Machine-learning estimates, not calculations

monoclinic hafnium(IV) oxide, Si_Hf–P_Hf center by ML-predicted DFT-HSE06 -> association energy (P_Hf (q = -1) + Si_Hf (q = -2) ⇌ (P_Hf-Si_Hf) (q = -3), > 0 is attractive) 0.48 eV